Output of a DFT surrogate for known or invented materials (not first-principles results):

a-Si0.46Sr0.31Mg0.23O1.21N0.17 by an ML model of a learned potential → volumetric mass density 3.35 g/cm^3